Properties predicted by machine learning for possibly hypothetical materials (not simulated directly)

With ML-HSE06, we obtain for C9H5PO3 [Pbcn] an estimated band gap of 3.98 eV.
With ML-r2SCAN, we obtain for Na3Nb3TeO12 [P1] a bulk modulus of 106 GPa.
With ML-r²SCAN+rVV10 with HSE06 band edges, we obtain for Fm-3m BaO(100) on F-43m AlSb(110) a valence offset (film less substrate) of -1.87 eV.
With ML-r2SCAN, we obtain for SrCr2CuSe2S3 [P-1] an electronic permittivity by r2SCAN of 10.3.
Calculations on glassy (Si0.62Hf0.2Zr0.18)O2 with ML-r²SCAN+rVV10 (remark: a learned potential made the glass) yield a Young's modulus of 78 GPa.
With ML-HSE06 + SOC, we obtain for the junction between In0.375Al0.125Ga0.5As0.9375P0.0625 and GaP1−xSbx (x = 0.6875), coherently strained to (001)-oriented InP (remark: this method failed a lab check) an electron barrier from the first layer into the second of 0.51 eV.
With ML-r²SCAN+U, we obtain for RaAlF5 [C2/m] a mean electron effective mass of 0.47 electron masses.
Calculations on C12H12Br2CdN2O2 [P-1] with ML-r²SCAN+rVV10 (remark: without LO-TO splitting) yield a highest zone-center phonon frequency of 3364 cm⁻¹.
Calculations on the junction between Zn0.625Mg0.375S0.875Se0.125 and ZnxMg1−xSe (x = 0.9375), coherently strained to (001)-oriented ZnSe with ML-HSE06 + SOC (remark: this method failed a lab check) yield a hole barrier from the first layer into the second of -0.71 eV.
Calculations on amorphous Al82B18 oxide with ML-r2SCAN (remark: a learned potential made the glass) yield a static dielectric constant of 7.6.
Calculations on NaRuSb [P4/mmm] with ML-r2SCAN yield a bulk modulus of 45.1 GPa.
Calculations on N and Ti on each other's sites in TiN [P-6m2] (charge: 0) with ML-r2SCAN yield an energy to exchange two nearby atoms of 13.93 eV.
Calculations on glassy La23.2Sc11.8Si7.2O39.9N17.9 with ML-r2SCAN (remark: a learned potential made the glass) yield a formation energy of -2.77 eV/atom.
Calculations on RbAg3HfS4 [P-43m] with ML-r²SCAN+rVV10 yield a mean electron effective mass of 0.34 electron masses.
With ML-r2SCAN, we obtain for the PdCu/CdTe(001) interface an interface energy of 0.45 J/m².
With ML-HSE06, we obtain for ordered Cs0.5K0.5BF4 [P2] an electronic permittivity of 1.86.
With ML-r²SCAN+rVV10, we obtain for monolayer BiOBr on VTe2 a unrelaxed work of separation of 0.23 J/m².
Calculations on BeNb on amorphous Al2O3 with ML-r2SCAN (remark: a learned potential made the glass; this method failed a lab check) yield an effective work function of 3.81 eV.
With an ML model of the study of a defect (r²SCAN, against HSE06's band edges, with one trapped carrier's self-interaction removed), we obtain for a Be_Y center in ordered BiYTe0.5S2.5 [P3_1] (remark: further charges may be stable) a defect's formation energy in mid-gap, under the growth that favours it of 1.07 eV.
With ML-r2SCAN, we obtain for the (10-10) face of Ca8SiSb2Ir [P-6m2] a surface energy of 0.61 J/m².
With ML-r2SCAN, we obtain for BiTiF7 [I4/mmm] (remark: without LO-TO splitting) a highest zone-center phonon frequency of 645 cm⁻¹.
With ML-r²SCAN+rVV10, we obtain for Hf3TeSe5 [P31m] a mean electron effective mass of 0.52 electron masses.
With ML-r2SCAN, we obtain for the Gd3Si5/ZnS(001) interface an interface energy of -0.63 J/m².
Calculations on ScPt5 [P6/mmm] with ML-r2SCAN yield a plasma frequency of 5.28 eV.
Calculations on a film of Y4C5(110) on InGaAs2(100) [zincblende (110)] with ML-r²SCAN+rVV10 (remark: this method failed a lab check) yield a work of separation of 1.46 J/m².
With ML-r²SCAN+rVV10 with HSE06 band edges, we obtain for a Si(111)/Mg4Ta2O9(0001) heterostructure a valence offset (film less substrate) of 2.31 eV.
With ML-r²SCAN+U, we obtain for YMg2RuO6 [R3] a hole mass of 6.0 m_e.
With ML-HSE06, we obtain for Na2YSbSe4 [P2/m] an estimated band gap of 1.80 eV.
With ML-r²SCAN+rVV10, we obtain for antimonene monolayer in contact with Mo(100) a unrelaxed work of separation of 4.33 J/m².
Calculations on Co6Ni6Sn3SbI2 [P-4m2] with ML-r²SCAN, quasi-harmonic to first order yield a mean linear thermal expansion at 300 K by r2SCAN of 15.7 10⁻⁶/K.
Calculations on AuGa3O6 [P2_1/m] with ML-G0W0 with spin-orbit coupling yield an estimated band gap of 3.19 eV.
Calculations on a Li_Hg center in HgIn4As4Se [R3m] with ML-r²SCAN+rVV10 with HSE06 band edges (remark: further charges may be stable) yield a transition level above valence band (0/-1) of 0.01 eV.